Ba6Cu3HPd [#166] / ML-r2SCAN+rVV10 (remark: without LO-TO splitting) / highest-frequency Γ mode without LO–TO splitting 316 cm-1
melt-quenched amorphous 36.2Ta2O5-58.2GeO2-5.7Al2O3 (mol%) / ML-r2SCAN+rVV10 (remark: a learned potential made the glass) / dens. 5.8 g/cm³
(310)-oriented Hf2TaGe2 surface [#127] / ML-r2SCAN+rVV10 / electron work function 4.2 eV
cubic TaIr3 (100)/rhombohedral KLaTe2 (0001) interface / ML-r2SCAN+rVV10 with HSE06 band edges (remark: this method failed a lab check) / n-SBH 2.0 eV
La6Rh7Al16 [Fm-3m], (111) surface / ML-r2SCAN+rVV10 / γ_surf 1.5 J m⁻²
SiAl [Pm-3m], Al and Si on each other's sites, charge: 0 / ML-r²SCAN / close anti-site pair energy 0.3 eV
RhSbAs [#14], O at the As position (O_As) / ML-r2SCAN with HSE06 band edges (remark: further charges may be stable) / (0/+) level relative to the valence band maximum 0.3 eV
(010)-oriented Rb2NaBiTe2Br14 surface [#8] / ML-r²SCAN / γ_surf 0.1 J m⁻²